ML estimates for real and hypothetical materials.

In25.2Sn8.7Zn5.5O60.6 glass; ML-r2SCAN+rVV10 (remark: a learned potential made the glass); modulus of elasticity in tension 111 GPa
AgCd2AlSe4 (silver cadmium aluminum selenide) (space group Cm, no. 8); ML-HSE06; ΔEf -0.71 eV per atom
Sr2CaSc4Ga2O12 (space group R-3m, no. 166); ML-r2SCANh; ΔEf -3.26 eV per atom
InAlP (In fraction 0.375)/InGaP (In fraction 0.8125), strained to GaAs0.75P0.25 (001); ML-HSE06+SOC (remark: this method failed a lab check); conduction band offset (In0.8125Ga0.1875P relative to In0.375Al0.625P) -0.12 eV